Estimates from a network trained on simulations (not first-principles results):

Aem2 Bi2TeO5(100) on P63/mmc MoTe2(0001) was studied in ML-r2SCAN+rVV10 with HSE06 band edges, where its valence-band offset (Bi$_{2}$TeO$_{5}$ minus MoTe$_{2}$) equals -0.92 eV.
the bismuth gallium titanium oxide Bi$_{5}$GaTi$_{4}$O$_{17}$ (No. 58) was studied in ML-r²SCAN, where its bulk modulus equals 96 GPa.
HfAl8SnGe2Ir3 (P4/mmm) was studied in ML-r²SCAN, where its intraband plasma frequency equals 4.04 eV.
Within ML-HSE, the strontium cadmium copper oxide Sr$_{2}$CdCu$_{3}$O$_{7}$ (No. 186) is found to have an estimated bandgap of 0.04 eV.